Estimates, from a fitted model

Columns: ML-estimated bulk modulus [GPa]; ML-estimated elastic modulus [gigapascals]; ML-estimated Debye temperature [K]; ML-estimated formation enthalpy [eV/atom]; ML-estimated thermal conductivity k [W/(m K)]
Sr3HfZr3F22 | 39.9 61 298 -4.09 1.76
ZrS1.7Se0.3 | 38.8 63 265 -1.73 5.1
Ag3Pb8Br17Cl2 | 23.9 24.4 125 -0.89 0.262
Sr3Tl2O6 (Pbam) | 102 112 305 -2.10 1.69
cobalt monohydride (CoH) (P63mc) | 186 238 600 0.01 37.2
Er2Ge4CN6 | 120 180 440 -0.67 4.78
GaSc4S8 | 85 91 380 -1.89 2.31
Ba3AgSi23 | 76 107 420 -0.17 7.8
Ta2AsC | 258 329 416 -0.69 27.9
K2BaPdS3 | 30.3 39.0 218 -1.43 1.30
YSr2Fe4O8 | 117 147 431 -2.39 2.74
Na2MnCO4 | 63 67 435 -1.98 2.32
Ge0.5TePb0.5 | 31.2 35.1 150 -0.28 0.76
copper(II) hexafluorotitanate (CuTiF6) (R-3) | 15.9 50 327 -2.95 2.34
Ta0.73W0.27 | 221 222 279 -0.05 50.1
ErAsIr4 | 222 233 259 -0.55 7.3
Sn5Os6 | 180 196 262 0.06 7.8
Sr3CuGe2S2O14 | 72 85 387 -2.25 2.16
Tm2CrO6 | 136 133 382 -3.00 3.37
Y2Se3O9 (P-1) | 35.1 51 282 -2.09 2.05
BiCuAsO | 67 59 189 -0.52 6.3
magnesium diselenite (MgSe2O5) | 52 81 373 -1.51 3.26
KAl4Sb12 (Im-3) | 35.3 52 206 -0.19 2.01
Mn4CdW2C2O12 | 113 107 360 -1.87 2.09